Calculated results with some random noise added

Task: estimate the approximate HSE06 hybrid DFT result for Sn replacing Hf complexed with N in an interstitial position in baddeleyite-type hafnium(IV) oxide.
Answer: (1+/0) charge transition level above the VBM 2.62 eV

Task: estimate the approximate HSE06 hybrid DFT result for Li replacing Ga complexed with Mg replacing Ga in α-gallium mononitride.
Answer: (2-/3-) charge transition level above the VBM 2.13 eV

Task: estimate the approximate HSE06 hybrid DFT result for Ge replacing Al complexed with Mg replacing Al in α-aluminum(III) oxide [R-3c] (remark: some electrons of Ge_Al–Mg_Al(-3) may be the host's own).
Answer: (2-/3-) charge transition level above the VBM 8.39 eV

Task: estimate the approximate HSE06 hybrid DFT result for N on O's site next to N on O's site in rhombohedral LaAlO3 [R-3c].
Answer: (3+/2+) charge transition level above the VBM 1.77 eV

Task: estimate the approximate HSE06 hybrid DFT result for substitutional P complexed with C in an interstitial position in diamond cubic elemental silicon.
Answer: (0/1-) charge transition level above the VBM 0.6 eV

Task: estimate the approximate HSE06 hybrid DFT result for Hf vacancy in HfSiO4 [I41/amd].
Answer: (0/2-) charge transition level above the VBM 2.19 eV

Task: estimate the approximate HSE06 hybrid DFT result for Ag replacing Zn complexed with Mg replacing Zn in wurtzite zinc monoxide.
Answer: (0/1-) charge transition level above the VBM 1.41 eV

Task: estimate the approximate HSE06 hybrid DFT result for Sn on In's site next to Zn on Ga's site in InGaZnO4 [P2/m] (an ordered alloy).
Answer: (1+/0) charge transition level above the VBM 0.35 eV